crystal; method; remark; unrelaxed work of adhesion [J m-2]
crystalline VW on amorphous Al2O3 with 7 O/nm² between them; ML-r²SCAN; a learned potential made the glass; 1.87
HfO2 with a crystalline MoNb overlayer, with 7 interfacial O atoms per nm²; ML-r²SCAN; a learned potential made the glass; 2.72
HfO2 with a HfLa overlayer, with 7 interfacial O atoms per nm²; ML-r²SCAN; a learned potential made the glass; 3.25
Al2O3 with a crystalline CuAlN2 overlayer; ML-r²SCAN; a learned potential made the glass; 1.95